* AgInSe₂ in R3m: ML-r²SCAN+rVV10 mean linear thermal expansion at 300 K 6.9 ppm/K
* orthorhombic Y₄C₅(010) on orthorhombic Ca₃SiO(110): ML-r²SCAN+rVV10 (remark: this method failed a lab check) work of separation 1.69 J/m²
* AgHf₄S₈ (110) in F4̄3m: ML-r²SCAN+rVV10 surface energy 0.72 J/m2
* PbHf₀.₂₅Ti₀.₇₅O₃/LaScO₃, strained to BaHf₀.₇₅Sn₀.₂₅O₃ (001): an ML model of a dielectric-dependent hybrid + SOC (remark: this method failed a lab check) hole barrier from the first layer into the second 0.88 eV
* Fr2TiBr4F2 in I4/mmm: ML-r²SCAN+rVV10 estimated band gap 2.02 eV
* Ca₉In₇B₃As₁₆ in P4̄3m: ML-HSE06 hybrid DFT electronic permittivity 9.6
* Si0.59375Ge0.34375Sn0.0625/Si on Si(001): ML-HSE06 + SOC (remark: this method failed a lab check) electron barrier from the first layer into the second -0.10 eV
* cubic ScPtSb(110) on cubic ZnSe(110): ML-r²SCAN+rVV10 (remark: this method failed a lab check) work of separation 0.94 J/m²